Surrogate-model predictions

With ML-estimated r²SCAN+rVV10, we obtain for P63/mmc ZrNi3(10-11) on Pmc21 AlGaN2(010) [wurtzite (10-10)] (remark: this method failed a lab check: work of separation) a work of separation of 2.84 J/m². Calculations on GaSe (0001) [P6_3/mmc] on top of SrGa2Te4 (010) with ML-estimated r²SCAN+rVV10 yield a work of separation of 0.26 J/m². Calculations on PtTe2 (0001) on top of ScRh3 (111) with ML-estimated r²SCAN+rVV10 yield a work of separation of 2.04 J/m². With ML-estimated r²SCAN+rVV10, we obtain for TmNiSb (100) on top of CaTe (100) a work of separation of 1.45 J/m². With ML-estimated r²SCAN+rVV10, we obtain for a CuAu (101) coating on TaN-terminated Ta2N (10−11) (ε-Fe2N type) (remark: this method has passed no lab check, and failed one on pairs that react) a work of separation of 2.52 J/m². With ML-estimated r²SCAN+rVV10, we obtain for Sr(001) on BiOCl(001) (matlockite structure) (remark: this method failed a lab check: a work of adhesion's change between two substrates) a work of separation of 0.82 J/m². With ML-estimated r²SCAN+rVV10, we obtain for RuAl (110) on top of GaSb (110) (remark: this method failed a lab check: work of separation) a work of separation of 2.34 J/m². Calculations on Pm-3m Ni3Si(111) on P63/mmc Sr(10-10) with ML-estimated r²SCAN+rVV10 yield a work of separation of 2.28 J/m². Calculations on Pt3Te4 (0001) on top of tetragonal HfO2 (001) with ML-estimated r²SCAN+rVV10 (remark: this method failed a lab check: work of separation) yield a work of separation of 0.44 J/m². Calculations on F-43m YNiSb(110) on P21/m PbTi3O7(100) with ML-estimated r²SCAN+rVV10 yield a work of separation of 1.57 J/m². With ML-estimated r²SCAN+rVV10, we obtain for ZrS2 (0001) on top of RbAlF4 (100) a work of separation of 0.21 J/m². Calculations on Ti5Si4 (101) on top of V3Si (100) with ML-estimated r²SCAN+rVV10 yield a work of separation of 4.13 J/m². With ML-estimated r²SCAN+rVV10, we obtain for P21/m V2O5(001) on P-3m1 ZrS2(0001) a work of separation of 0.21 J/m². With ML-estimated r²SCAN+rVV10, we obtain for I4/mmm In(001) on Pm-3m Sr3SnO(100) a work of separation of 1.19 J/m². Calculations on MgAu (110) on top of trigonal SiO2 (10-11) with ML-estimated r²SCAN+rVV10 (remark: this method failed a lab check: work of separation) yield a work of separation of 2.18 J/m². With ML-estimated r²SCAN+rVV10, we obtain for Bi2Ru2O7 (100) on top of MgCu2 (100) a work of separation of 3.29 J/m². With ML-estimated r²SCAN+rVV10, we obtain for a Sr (111) coating on HfSi2 (111) (C49 type) (remark: this method has passed no lab check, and failed one on pairs that react) a work of separation of 1.93 J/m². With ML-estimated r²SCAN+rVV10, we obtain for Pb (110) on top of TiW (100) [bcc (100)] a work of separation of 2.44 J/m². With ML-estimated r²SCAN+rVV10, we obtain for P63/mmc ScTe(10-13) on R3m Sb2TeSe2(0001) (remark: this method failed a lab check: work of separation) a work of separation of 1.36 J/m². With ML-estimated r²SCAN+rVV10, we obtain for YPd3 (111) on top of CaF2 (111) (remark: this method failed a lab check: work of separation) a work of separation of 0.72 J/m². With ML-estimated r²SCAN+rVV10, we obtain for MgGeP2 (001) on top of CaP (10-10) a work of separation of 1.52 J/m². With ML-estimated r²SCAN+rVV10, we obtain for F-43m CuBr(100) on P4/nmm BiOI(001) a work of separation of 0.38 J/m². With ML-estimated r²SCAN+rVV10, we obtain for a Rh (001) coating on LiYF4 (112) (scheelite type) (remark: this method failed a lab check: a work of adhesion's change between two substrates) a work of separation of 0.62 J/m². With ML-estimated r²SCAN+rVV10, we obtain for Fm-3m Pt(110) on Pm-3m AuZn(100) a work of separation of 4.37 J/m².